Estimates, from a fitted model

ML-estimated enthalpy of formation [eV/atom]:
Fe3PIr4 = -0.24
LaAsS4 = -1.11
LiFeF4 = -2.77
Cs2KRhCl6 = -1.76
K2O3 = -1.09
ZrCo2Ge = -0.60
Ho5As4 = -1.49
Co4Se = -0.05
Y2NI3 = -1.75
Na3TiZn5Hg3 = -0.13
V3Pd4 = -0.21
YAgH4 = -0.34
K2PbCl6 [P2_1/c, no. 14] = -1.51
Sb3N = 0.16
MoSeO6 = -1.28
RbBBr4 = -1.18
Cu2Sn9Pd7 = -0.47
K2Sb8O13 [P2_1/m, no. 11] = -1.58
YTaBr8 = -1.44
LaSbH8 = -0.12
Na2SnBr6 = -1.28
AgHSe = -0.06
SnTe2 = -0.21
NF4Lu(SO4)2 [P321, no. 150] = -1.89
Pr3AsS5O2 = -2.15
FeSiPbO4F = -2.30
Hf3Cd6SnGe3C2 = -0.30
KGaBr4 = -1.43
NbAl1.35Cu0.65 = -0.43
Mo2O3 = -1.90
Fe(BiS2)2 = -0.42
FeH8SeO8 = -1.09